Properties predicted by machine learning for real and hypothetical materials (not simulated directly):

ML-r²SCAN predicts that LaV2InFe5Ru (#63) has a width of hyperbolic range of 0.000 eV.
ML-r²SCAN gives Ta3Si (I4/mmm) a width of hyperbolic range of 0.000 eV.
ML-r²SCAN gives Y3Mg2Zn3 (#63) a width of hyperbolic range of 0.000 eV.
ML-r²SCAN gives LaNiBSe (#129) a width of hyperbolic range of 0.015 eV.
ML-r²SCAN gives YTi2Rh2 (P4/mbm) a width of hyperbolic range of 0.000 eV.
ML-r²SCAN predicts that ZrSc10NiP12 (#12) has a width of hyperbolic range of 0.000 eV.
ML-r²SCAN predicts that Co2MnZn2Pt2 (#12) has a width of hyperbolic range of 0.000 eV.
ML-r²SCAN gives Ca3Mg3Ga11Si3Ir (#129) a width of hyperbolic range of 0.000 eV.